Estimates for ideal, clean interfaces

Pnma ZrGe(110) on Pm-3m Ba3SnO(110) | ML-r2SCAN+rVV10 | W$_{sep}$ 1.42 J/m2
V(100)/FeNi$_{3}$(110) junction | ML-r2SCAN+rVV10 | W$_{sep}$ 4.75 J/m2
Y$_{5}$Si$_{3}$(0001)/Ir(100) junction | ML-r2SCAN+rVV10 | W$_{sep}$ 5.06 J/m2
Ir(111)/rock salt-type KCl(110) | ML-r2SCAN+rVV10 (remark: this method failed a lab check: a work of adhesion's change between two substrates) | W$_{sep}$ 0.55 J/m2
PrH$_{2}$(110)/TiC(100) junction | ML-r2SCAN+rVV10 | W$_{sep}$ 1.6 J/m2
LaZn$_{5}$(0001)/Li$_{3}$Sb(111) junction | ML-r2SCAN+rVV10 (remark: this method failed a lab check: work of separation) | W$_{sep}$ 1.24 J/m2
Ti$_{8}$C$_{5}$(01-15)/NiAs(10-11) junction | ML-r2SCAN+rVV10 | W$_{sep}$ 3.65 J/m2
Fm-3m Ag(111) on I4/mcm CuAl2(110) | ML-r2SCAN+rVV10 | W$_{sep}$ 2.26 J/m2
KF(100)/Rh$_{2}$O$_{3}$(100) junction | ML-r2SCAN+rVV10 | W$_{sep}$ 1.39 J/m2
CuS$_{2}$(100)/MgO(100) junction | ML-r2SCAN+rVV10 (remark: this method failed a lab check: work of separation) | W$_{sep}$ 0.54 J/m2
C2/c Y2SiO5(20-1) on Cmcm InVO4(010) | ML-r2SCAN+rVV10 | W$_{sep}$ 1.18 J/m2
Aea2 Si2CN4(100) on F-43m TaRuSb(110) | ML-r2SCAN+rVV10 | W$_{sep}$ 1.68 J/m2
YIr$_{2}$(110)/LaMg$_{3}$(110) junction | ML-r2SCAN+rVV10 | W$_{sep}$ 3.47 J/m2
AuSn(0001)/K$_{2}$Se(110) junction | ML-r2SCAN+rVV10 (remark: this method failed a lab check: work of separation) | W$_{sep}$ 0.82 J/m2
RuAl(110)/CuGaS$_{2}$(110) junction | ML-r2SCAN+rVV10 (remark: this method failed a lab check: work of separation) | W$_{sep}$ 2.16 J/m2
YMg(110)/CoSi(110) junction | ML-r2SCAN+rVV10 | W$_{sep}$ 2.98 J/m2
LaRh$_{2}$(100)/hexagonal GaN(11-20) junction | ML-r2SCAN+rVV10 (remark: this method failed a lab check: work of separation) | W$_{sep}$ 2.3 J/m2
V$_{2}$AlC(0001)/BaF$_{2}$(111) junction | ML-r2SCAN+rVV10 (remark: this method failed a lab check: work of separation) | W$_{sep}$ 0.77 J/m2
Sn(101)/VTc(110) junction | ML-r2SCAN+rVV10 | W$_{sep}$ 3.13 J/m2
AlB2-type YSi$_{2}$(10-10)/CuGaSe$_{2}$(110) junction | ML-r2SCAN+rVV10 (remark: this method failed a lab check: work of separation) | W$_{sep}$ 0.69 J/m2
Pm-3m HoHg(111) on I-42d AgInSe2(110) | ML-r2SCAN+rVV10 (remark: this method failed a lab check: work of separation) | W$_{sep}$ 2.3 J/m2
Ni(100)/Sr$_{2}$Si(100) junction | ML-r2SCAN+rVV10 (remark: this method failed a lab check: work of separation) | W$_{sep}$ 1.3 J/m2
ZrSi$_{2}$(010)/rhombohedral Ga$_{2}$O$_{3}$(0001) junction | ML-r2SCAN+rVV10 (remark: this method failed a lab check: work of separation) | W$_{sep}$ 2.11 J/m2
P63/mmc V2AlC(0001) on P213 CoSi(100) | ML-r2SCAN+rVV10 | W$_{sep}$ 4.68 J/m2